Al3 As1 Se3 [Cm, No. 8] by ML-r²SCAN+rVV10 → mean electron effective mass 0.35 electron masses
Na23Ag(CN2)12 [Cm] by ML-r2SCAN meta-GGA → bulk modulus 44.2 GPa
C₃H₇N₉O [P1̄, No. 2], neutral vacancy on the C sublattice, at the C-rich extreme by ML-r²SCAN+rVV10 → formation energy 0.66 eV
Ca2 Ge4 Mg1 Rh3 [P4̄m2, No. 115] by ML-r2SCAN meta-GGA → bulk modulus 102 GPa
TiPtSn (110) (F4̄3m) on Ge₂Sb₂Te₅ (0001) (P3̄m1) by ML-r²SCAN+rVV10 with HSE06 band edges → valence offset (film less substrate) -0.08 eV
Pa-3 CoS2(100) on P213 ZrTeSe(100) by ML-r²SCAN+rVV10 (remark: this method failed a lab check) → work of separation 0.66 J/m²
ZnCO3 [R-3c], Li on Zn's site, in the growth that favours it most by ML-r²SCAN with HSE06 band edges (remark: further charges may be stable) → formation energy with Fermi level in mid gap -0.55 eV
Ga1 K3 Se3(001) [P2₁/m, No. 11] by ML-r²SCAN+rVV10 → ionization potential 4.29 eV